According to ML-DFT-r2SCAN, Ba₂AgReO₆ [No. 2] (at a temperature of 300 K) has a κ_lat without phonon-isotope scattering of 0.88 W/(m K).